{"formula": "amorphous Ta36Ti24La23Ge17 oxide", "xc": "ML-r²SCAN+rVV10", "remark": "a learned potential made the glass", "formation energy E_f [eV/atom]": -3.1}
{"formula": "Si30.8Ti6.3O40.3N22.6 glass", "xc": "ML-r²SCAN+rVV10", "remark": "a learned potential made the glass", "formation energy E_f [eV/atom]": -2.2}
{"formula": "amorphous Ge26As25Se49", "xc": "ML-r²SCAN+rVV10", "remark": "a learned potential made the glass", "formation energy E_f [eV/atom]": -0.1}
{"formula": "hafnium aluminum oxide glass (Hf0.73Al0.27O1.865)", "xc": "ML-r²SCAN+rVV10", "remark": "a learned potential made the glass", "formation energy E_f [eV/atom]": -3.6}
{"formula": "Si0.389C0.611:H glass (28 at.% H, mass density 1.987 g cm⁻³)", "xc": "ML-r²SCAN+rVV10", "remark": "a learned potential made the glass", "formation energy E_f [eV/atom]": 0.1}
{"formula": "amorphous Si66B25Al9 oxynitride with 50% N", "xc": "ML-r²SCAN+rVV10", "remark": "a learned potential made the glass", "formation energy E_f [eV/atom]": -1.9}
{"formula": "amorphous Al61Hf29Si10 oxynitride with 19% N", "xc": "ML-r²SCAN+rVV10", "remark": "a learned potential made the glass", "formation energy E_f [eV/atom]": -2.9}
{"formula": "amorphous Na52Ga23Hf20Zr5 oxynitride with 10% N", "xc": "ML-r²SCAN+rVV10", "remark": "a learned potential made the glass", "formation energy E_f [eV/atom]": -2.4}
{"formula": "zinc tungsten germanium silicon oxide glass (Zn0.55W0.21Ge0.16Si0.08O1.66)", "xc": "ML-r²SCAN+rVV10", "remark": "a learned potential made the glass", "formation energy E_f [eV/atom]": -2.0}
{"formula": "Si28.1Zr7.9O48N16 glass", "xc": "ML-r²SCAN+rVV10", "remark": "a learned potential made the glass", "formation energy E_f [eV/atom]": -2.5}
{"formula": "lanthanum zirconium tantalum phosphorus oxide glass (La0.35Zr0.27Ta0.21P0.17O2.015)", "xc": "ML-r²SCAN+rVV10", "remark": "a learned potential made the glass", "formation energy E_f [eV/atom]": -3.4}
{"formula": "amorphous Hf67Al25Y8 oxide", "xc": "ML-r²SCAN+rVV10", "remark": "a learned potential made the glass", "formation energy E_f [eV/atom]": -3.6}